Estimates from a network trained on simulations for real and hypothetical materials (not simulated directly)

crystal  method  remark  formation energy E_f [eV atom⁻¹]
amorphous W0.51Pt0.3Hf0.16Ni0.03  ML-r2SCAN  a learned potential made the glass  -0.08
amorphous Nb0.62Al0.38O2.12  ML-r2SCAN+rVV10  a learned potential made the glass  -2.96
amorphous Al0.52Ge0.3Hf0.18O1.74  ML-r2SCAN+rVV10  a learned potential made the glass  -2.82
amorphous Ta70W30 oxynitride with 65% N  ML-r2SCAN+rVV10  a learned potential made the glass  -1.66
amorphous Ge0.13P0.06Se0.81  ML-r2SCAN+rVV10  a learned potential made the glass  -0.04
amorphous Si0.53Nb0.4Ca0.07O2.13  ML-r2SCAN+rVV10  a learned potential made the glass  -2.93
amorphous Al0.53Te0.47O1.735  ML-r2SCAN+rVV10  a learned potential made the glass  -2.11
amorphous Zn0.36Ge0.33Ga0.19In0.12O1.485  ML-r2SCAN+rVV10  a learned potential made the glass  -1.75
amorphous Te0.19Se0.81  ML-r2SCAN+rVV10  a learned potential made the glass  0.10
amorphous Si10S50Ta40  ML-r2SCAN+rVV10  a learned potential made the glass  -0.80
amorphous Si0.76Sr0.21Sc0.03O1.77  ML-r2SCAN+rVV10  a learned potential made the glass  -3.09
amorphous Co62Ta21P17  ML-r2SCAN  a learned potential made the glass  -0.20